Within ML-r²SCAN+rVV10, a-K-Ta-Ti-O (cation ratio K:Ta:Ti = 57:22:21) (remark: a learned potential made the glass) is found to have a formation energy per atom of -2.75 eV per atom.
Within ML-r²SCAN+rVV10, a-Nb-La-Hf-B-O (cation ratio Nb:La:Hf:B = 33:30:22:15) (remark: a learned potential made the glass) is found to have a formation energy per atom of -3.31 eV per atom.
Within ML-r2SCAN, amorphous Ta74Ni11Hf15 (remark: a learned potential made the glass) is found to have a formation energy per atom of 0.10 eV per atom.
Within ML-r²SCAN+rVV10, amorphous antimony-tellurium-sulfur (49 at.% Sb, 27 at.% Te and 24 at.% S) (remark: a learned potential made the glass) is found to have a formation energy per atom of -0.04 eV per atom.
amorphous iron-boron-phosphorus (21 at.% Fe, 23 at.% B and 56 at.% P) was studied in ML-r2SCAN (remark: a learned potential made the glass), where its formation energy per atom equals -0.10 eV per atom.
amorphous In57Mo28Ge15 oxide was studied in ML-r²SCAN+rVV10 (remark: a learned potential made the glass), where its formation energy per atom equals -1.96 eV per atom.
Within ML-r²SCAN+rVV10, a-B-Nb-Sc-Ta-O (cation ratio B:Nb:Sc:Ta = 70:16:10:4) (remark: a learned potential made the glass) is found to have a formation energy per atom of -2.71 eV per atom.
Within ML-r²SCAN+rVV10, amorphous In51Zn42Sn7 oxide (remark: a learned potential made the glass) is found to have a formation energy per atom of -1.69 eV per atom.
a-Si-In-Zr-Hf-O (cation ratio Si:In:Zr:Hf = 58:18:14:10) was studied in ML-r²SCAN+rVV10 (remark: a learned potential made the glass), where its formation energy per atom equals -2.92 eV per atom.
amorphous germanium-antimony-selenium (30 at.% Ge, 28 at.% Sb and 42 at.% Se) was studied in ML-r²SCAN+rVV10 (remark: a learned potential made the glass), where its formation energy per atom equals -0.07 eV per atom.
Within ML-r²SCAN+rVV10, a-Zr14.2Hf13.5Mg10.8O52.3N9.2 (remark: a learned potential made the glass) is found to have a formation energy per atom of -3.20 eV per atom.
Within ML-r²SCAN+rVV10, amorphous Ge23As23Te54 (remark: a learned potential made the glass) is found to have a formation energy per atom of 0.08 eV per atom.
Within ML-r²SCAN+rVV10, amorphous Ti87N13 oxide (remark: a learned potential made the glass) is found to have a formation energy per atom of -3.11 eV per atom.
Within ML-r2SCAN, titanium-zirconium metallic glass (57 at.% Ti and 43 at.% Zr) (remark: a learned potential made the glass) is found to have a formation energy per atom of 0.14 eV per atom.
Within ML-r²SCAN+rVV10, a-Zr-Ta-O (cation ratio Zr:Ta = 63:37) (remark: a learned potential made the glass) is found to have a formation energy per atom of -3.42 eV per atom.
amorphous C66H34 at 2.146 g/cm³ was studied in ML-r²SCAN+rVV10 (remark: a learned potential made the glass), where its formation energy per atom equals 0.25 eV per atom.
amorphous La71Ti15Ta14 oxide was studied in ML-r²SCAN+rVV10 (remark: a learned potential made the glass), where its formation energy per atom equals -3.63 eV per atom.
a-(Ti0.69Ge0.31)O2 was studied in ML-r²SCAN+rVV10 (remark: a learned potential made the glass), where its formation energy per atom equals -2.79 eV per atom.
amorphous germanium-arsenic-tellurium-selenium (22 at.% Ge, 49 at.% As, 13 at.% Te and 16 at.% Se) was studied in ML-r²SCAN+rVV10 (remark: a learned potential made the glass), where its formation energy per atom equals 0.04 eV per atom.
amorphous La-doped TiO2 (20 cation % La) was studied in ML-r²SCAN+rVV10 (remark: a learned potential made the glass), where its formation energy per atom equals -3.45 eV per atom.
amorphous cobalt-silicon-boron-phosphorus (9 at.% Co, 50 at.% Si, 10 at.% B and 31 at.% P) was studied in ML-r2SCAN (remark: a learned potential made the glass), where its formation energy per atom equals 0.02 eV per atom.
Within ML-r²SCAN+rVV10, a-Bi-Sn-In-O (cation ratio Bi:Sn:In = 44:29:27) (remark: a learned potential made the glass) is found to have a formation energy per atom of -1.62 eV per atom.
a-Si28.7Al10.6O35.8N24.9 was studied in ML-r²SCAN+rVV10 (remark: a learned potential made the glass), where its formation energy per atom equals -2.16 eV per atom.
a-Ba-Si-Al-O (cation ratio Ba:Si:Al = 70:25:5) was studied in ML-r²SCAN+rVV10 (remark: a learned potential made the glass), where its formation energy per atom equals -3.15 eV per atom.